1L-Bi2Te3 contacted by palladium(111) was studied in ML-r2SCAN+rVV10, where its unrelaxed work of separation equals 1.86 J/m².
The (191) surface of Ga2GeS4 (Cccm) was studied in ML-r2SCAN, where its ionization energy equals 6.13 eV.
the potassium tantalate/calcium titanate heterojunction on Ba0.5Pb0.5TiO3(001) was studied in an ML model of a dielectric-dependent hybrid+SOC (remark: this method failed a lab check), where its hole barrier from the first layer into the second equals -0.24 eV.
Within ML-r2SCAN+rVV10, a-HfBaSiOx (Hf:Ba:Si = 88:7:5) (remark: a learned potential made the glass) is found to have a formation energy of -3.69 eV/atom.
Within ML-r2SCAN+rVV10 with HSE06 band edges, Li on Ca's site in CaSn2F6 (P-1) (remark: further charges may be stable) is found to have a transition level above valence band (0/-1) of 1.26 eV.
Within ML-r2SCAN+rVV10, KBiIn2SeS3 (P3m1) is found to have a formation energy of -0.82 eV per atom.
Within ML-r2SCAN+rVV10, C22H27Cl2NSn (C2) is found to have a hole mass of 11.0 m_e.
the (001) Ba3PI2 surface (C2/m) was studied in ML-r2SCAN+rVV10, where its surface energy equals 0.39 J/m².